Within ML-r2SCAN, NaSc2Te4 (P2/m, No. 10) is found to have an elastic stiffness constant C44 of 12.3 GPa.

Within ML-r²SCAN+U, SrZnF6 (R-3, No. 148) is found to have an elastic stiffness constant C44 of 19.2 GPa.

Within ML-r2SCAN, Y3AsSe2 (P4/mmm, No. 123) is found to have an elastic stiffness constant C44 of 29.8 GPa.

CaCo2Si2N (I4/mmm, No. 139) was studied in ML-r2SCAN, where its elastic stiffness constant C44 equals 65.6 GPa.

tetrapalladium sulfide (P-42_1c, No. 114) was studied in ML-r2SCAN, where its elastic stiffness constant C44 equals 40.6 GPa.

Within ML-r2SCAN, Sc4AlTe3 (Cmmm, No. 65) is found to have an elastic stiffness constant C44 of 37.4 GPa.

Ba3TeSe2 (P-3m1, No. 164) was studied in ML-r²SCAN+rVV10, where its elastic stiffness constant C44 equals 33.3 GPa.

LaYZnGa2Ag3Ge2 (P-4m2, No. 115) was studied in ML-r2SCAN, where its elastic stiffness constant C44 equals 39.4 GPa.

Mg3Nb2Si3O15 (Pmc21) was studied in ML-r²SCAN+U, where its elastic stiffness constant C44 equals 39.4 GPa.

Within ML-r2SCAN, Sb5Mo (Cmmm, No. 65) is found to have an elastic stiffness constant C44 of 28.5 GPa.

Within ML-r2SCAN, Y9Al14Ir (Cmcm) is found to have an elastic stiffness constant C44 of 51.6 GPa.

Ti2Fe2CoIrPt2 (P-4m2, No. 115) was studied in ML-r2SCAN, where its elastic stiffness constant C44 equals 120.4 GPa.